Surrogate-model predictions

Task: estimate the surrogate HSE06 result for mobile interstitial Cl in the -1 charge state in MgO (rock-salt).
Answer: energy barrier for diffusion (excluding formation) 1.58 eV

Q: What does estimated r2SCAN give for interstitial Zr in the +2 charge state in 4H-SiC?
A: The migration barrier is 2.32 eV.

Task: estimate the ML-predicted r2SCAN result for the +1 state of interstitially diffusing As in AlN (wurtzite).
Answer: long-range migration barrier 1.17 eV

Task: estimate the estimated HSE06 result for the As_O-V_O pair [-1] in SiO2 (P3221) (α-quartz).
Answer: migration energy 4.89 eV

Q: What does ML-estimated r2SCAN give for Ag migration by the interstitial mechanism in ZrO2 (P42/nmc) (tetragonal, charge +2)?
A: The energy barrier for diffusion (excluding formation) is 1.93 eV.

Q: What does ML-estimated HSE06 give for Se(O) diffusing via V(O) in charge state 0 in La2O3 (hexagonal)?
A: The activation energy for migration is 3.05 eV.

Task: estimate the estimated r2SCAN result for F on the O site paired with a O vacancy in the +1 charge state in Sc2O3 (bixbyite).
Answer: migration barrier 2.28 eV

Q: What does estimated HSE06 give for Cl(i) with charge -1 in bulk 2H-WS2?
A: The migration energy is 0.99 eV.